Rough figures, taken from calculations and perturbed at random.

The entry for ZrN (100) [Fm-3m] deposited on ZnSiN2 (010) [Pna21] (remark: this method failed a lab check: a barrier's change between two metals on one substrate) records the approximate r²SCAN+rVV10 with HSE06 band edges electron barrier as 2.19 eV.
Entry for an interstitial Na atom at the Si0.5Ge0.5-on-Si(110) interface (0.6×10¹⁴ per cm²) (remark: the alloy is an ordered stand-in): approximate r²SCAN segregation energy (from the interior of Si) = about -0.3 eV.
The segregation energy per defect obtained with approximate r²SCAN (VASP, cutoff ev: 450, mesh ang: 32) for a Σ11(113) grain boundary in cobalt with sulfur replacing the host atom at the small-volume site is -0.38 eV.
The approximate r²SCAN functional places the migration barrier (along [0 0 1]) for B migration by the interstitial mechanism in GeO2 (P3121, α-quartz, charge +3) (remark: r2SCAN's barrier changed by +0.32 eV from the smaller supercell to the larger, so it may not be converged in the cell's size) at 0.90 eV.
Approximate HSE predicts the metastable transition level below conduction band (+1/0) for Mg incorporated on the Al sublattice neighboring N incorporated on the O sublattice in rhombohedral AlLaO3 (remark: Mg_Al–N_O(+1) has rearranged away from the named sites; the host may rearrange around Mg_Al–N_O(+1); Mg_Al–N_O(0) is lower with its parts further apart) to be about 3.3 eV.
The approximate HSE data give the migration barrier (in all three dimensions) for N migration by the vacancy mechanism in ZnS (F-43m, zinc-blende, on S's site, paired with a vacancy of S, charge +1) as 2.47 eV.
With exchange and correlation described by approximate r²SCAN, the free energy of segregation to grain boundaries for a solid solution of niobium in aluminum at a temperature of 500 K is -0.66 eV.
